(100)-oriented AgInGeS4 surface (I-4, no. 82) / ML-RPBE / N adsorption energy (RPBE): 1.94 eV
AgCuHgGeS4 (I-4, no. 82), Hg-on-Ag antisite, in the growth environment that most promotes this defect / ML-r²SCAN with HSE06 band edges (remark: further charges may be stable) / energy of defect formation with the Fermi level at the gap centre: 0.00 eV
CaMgGe2As4 (I41/a), (130) surface, from the bulk band edges / ML-HSE06 / valence band maximum below the vacuum level: 4.69 eV
LuIr2(110)/Bi2MoO6(120) interface, coincidence cell 2 / ML-r²SCAN+rVV10 (remark: this method failed a lab check) / interfacial work of separation: 2.46 J/m²
Hf3Tl on a-Al2O3 / ML-r²SCAN (remark: a learned potential made the glass; this method failed a lab check) / effective metal work function: 3.76 eV
amorphous Zr23.6Ge6.2Nb3O67.2 / ML-r²SCAN (remark: a learned potential made the glass) / static dielectric constant: 20.0
BeS(110) with a Nb2B3(010) overlayer / ML-r²SCAN+rVV10 with HSE06 band edges (remark: this method failed a lab check) / n-type Schottky barrier: 1.63 eV
Mg19CoMo2O23 (P4/mmm, no. 123) / ML-r²SCAN+U / G: 121 GPa
SrSnO3/KTaO3 on K0.5Na0.5TaO3(001) / an ML model of a dielectric-dependent hybrid + SOC (remark: this method failed a lab check) / VBM of the first layer relative to the second layer: -0.41 eV
(001)-oriented Ba2Y3ScBeSb6 surface (P4mm, no. 99) / ML-r²SCAN+rVV10 / workfunction: 1.91 eV
crystalline AuNi on a-ZrO2 / ML-r²SCAN (remark: a learned potential made the glass) / unrelaxed interfacial separation energy per unit area: 1.05 J/m²
(10-10)-oriented BaCd2B6As2 surface (P63/mmc, no. 194) / ML-r²SCAN / surface energy per unit area: 0.97 J/m²